Surrogate-model predictions

With ML-HSE06, we obtain for the Li interstitial and Y on the Hf sublattice side by side in monoclinic HfO2 (P21/c) (remark: shallow levels aren't counted) a transition level above valence band (+1/0) of 0.28 eV. Calculations on Zn substituting for Zr paired with an O vacancy in zircon, ZrSiO4 with ML-estimated HSE06 (remark: shallow levels aren't counted) yield a (0/-2) level measured from the valence band maximum of 4.16 eV. With estimated r2SCAN, we obtain for the +2 state of S_C–V_C pair in 3C-SiC an activation energy for migration of 5.18 eV. Calculations on the C_i-Cl_i complex in cuprite Cu2O with surrogate HSE06 (remark: shallow levels aren't counted) yield a transition level above valence band (+1/0) of 1.05 eV.